A fitted model's guesses (not first-principles results):

Calculations on N at the Te position (N_Te) in monoclinic Cu2Al2Te3S [C2] with ML-r2SCAN+rVV10 with HSE06 band edges (remark: further charges may be stable) yield an ε(0/-) − E_v of 0.06 eV.